Machine-learning estimates, not calculations

Within ML-estimated r2SCAN+rVV10, P4/mmm MnIr(110) on C2/m As2Te3(001) (remark: this method failed a lab check: work of separation) is found to have an interface separation energy of 2.6 J/m2.